Estimates from a network trained on simulations for materials that may not exist

formula & symmetry & functional & predicted band-gap energy [eV] \\
\hline
Al8V3Zn3CuS20 & Cccm & ML-HSE & 1.71 \\
BaSrCaBr6 & P-31c & ML-HSE & 5.91 \\